ML-DFT (PBEsol) predicts that Sc₁₅VReCo₈Pt₇(011̄2) (space group R3m) has a surface energy of 1.92 J/m².
ML-DFT (r2SCAN) gives BiGa₂OF₇ (space group Imm2) an electron effective mass of 1.16 electron masses.